## Nb3Mo on top of ZrO2
ML-DFT-r2SCAN results
remark: a learned potential made the glass
work of separation with slabs frozen at the interface geometry: 3.3 J/m²

## ScSb3(10-17) (R-3m)
an ML model of the study of adsorption in HSE06+D4 (starting from r2SCAN's structures) results
F adsorption energy (HSE06+D4): -1.6 eV

## V2Au3Tl (Pmma)
ML-DFT-r2SCAN results
shear modulus μ: 30 GPa

## KTaO3/NaNbO3 interface on BiAl0.75Lu0.25O3(001)
an ML model of a dielectric-dependent hybrid with spin–orbit coupling results
remark: this method failed a lab check
band offset VBM(KTaO3) − VBM(NaNbO3): 0.0 eV

## Sr3Ho3CoSe3N4 (Pnma)
ML-DFT-r2SCAN results
shear modulus μ: 48 GPa

## interface between Pt (111) and trigonal boria-structured B2O3 (01−11)
ML-r2SCAN+rVV10 with HSE06 band edges results
Schottky barrier to the conduction band: 4.3 eV

## Cs7KH8Se7S (Ima2)
ML-r2SCAN+rVV10 results
shear modulus μ: 5 GPa

## ThTiTe4 (I4_1/amd)
ML-DFT-r2SCAN results
enthalpy of formation: -1.0 eV/atom

## Rb3Bi2NpS6 (C2/m)
ML-DFT-r2SCAN results
r2SCAN-calculated ε_inf: 6.0

## amorphous GeSbTeS (atomic ratio Ge:Sb:Te:S = 5:9:17:69)
ML-r2SCAN+D3 results
remark: a learned potential made the glass
predicted band gap E_g excluding band-tail states: 1.4 eV

## Lu3ZnGa2Pd2 (Cmcm)
ML-DFT-r2SCAN results
average linear thermal expansivity at T = 300 K: 13 ppm/°C

## RbVSe2(0001) (P6_3/mmc)
ML-r2SCAN+rVV10 results
valence band maximum below the vacuum level: 1.7 eV

## Fm-3m TiC(100) on P-3m1 MgO2H2(0001)
ML-r2SCAN+rVV10 with HSE06 band edges results
remark: this method failed a lab check
Schottky barrier to the conduction band: 4.6 eV

## InNbO4 (010)/InGaAs2 (100) [zincblende (110)] heterointerface
ML-r2SCAN+rVV10 with HSE06 band edges results
band offset VBM(InNbO4) − VBM(InGaAs2): -2.9 eV

## Ba2CaAl2As4 (C2/m), V on Al's site, in the growth that favours it most
ML-r2SCAN+rVV10 with HSE06 band edges results
remark: further charges may be stable
defect formation energy at mid-gap: 0.6 eV

## LaRh2 in contact with BeTe (001)
ML-DFT-r2SCAN results
specific interfacial energy: -0.3 J/m²

## MoSi2 (001)/Cr3C2 (100) interface
ML-r2SCAN+rVV10 results
remark: this method failed a lab check
work per unit area to separate the interface into two free surfaces: 4.5 J/m²

## Sm3ReO7 (Amm2)
ML-DFT-r2SCAN results
low-frequency dielectric constant: 22

## amorphous In20.4P12Al2.8O64.8
ML-r2SCAN with HSE06's shift results
remark: a learned potential made the glass; this method failed a lab check
predicted optical band gap (Tauc): 3.6 eV

## CdBe3O4 (P-62c)
ML-HSE06 with spin-orbit coupling where it matters, averaged at 300 K, over all directions results
average hole effective mass (HSE06): 1.8 mₑ

## MgAl3GeP5(510) (C222_1)
ML-r2SCAN+rVV10 results
valence band maximum below the vacuum level: 5.7 eV

## MgSSe (Se content 18.75%)/GaAs0.125P0.625Sb0.25 interface on GaAs(001)
ML-HSE06 with spin–orbit coupling results
remark: this method failed a lab check
band offset VBM(MgS0.8125Se0.1875) − VBM(GaAs0.125P0.625Sb0.25): -2.3 eV

## SnBiP(010) (C2/m)
ML-r2SCAN+rVV10 results
work function Φ: 4.3 eV

## Mn2CoSb3IrO10 (P-1)
ML-r2SCAN+U results
incompressibility: 78 GPa